# Neural-network predictions for real and hypothetical materials (not simulated directly)

ML-r2SCAN+rVV10 predicts that As1 In27 P26 (space group No. 216) has a bulk modulus of 70 GPa.
ML-DFT-r2SCAN gives Al3 Au4 La2 Ru1 (space group No. 115) a bulk modulus of 108 GPa.